Estimates, from a fitted model

For each compound: ML-estimated polycrystalline bulk modulus [GPa]; ML-estimated melting point [K]
Re<sub>2</sub>B: 402 2700
GeMo<sub>6</sub>Se<sub>8</sub>: 55 1400
ZrAl<sub>12</sub>: 82 1100
Ba0.42Ni4Sb11.12Sn0.88: 83 1100
ZrAlNbN: 175 2300
CaCd2P5Bi3: 45.2 930
Mg4Ba3As4: 41.1 1600
LaSi<sub>12</sub>Os<sub>4</sub>: 185 1900
Ba(HfSb3)4: 73 1500
Pt<sub>0.9</sub>Pd<sub>0.1</sub>: 280 1900
Fe0.92As0.1Se: 39.1 1200
Ba2InWO6: 147 2100
Al<sub>2</sub>W<sub>2</sub>N<sub>7</sub>: 108 1600
TiGeO<sub>4</sub>: 215 1600
Al<sub>2</sub>Sn: 61 720
K<sub>0.04</sub>Ba<sub>0.96</sub>Ge<sub>3</sub>Pt: 83 1400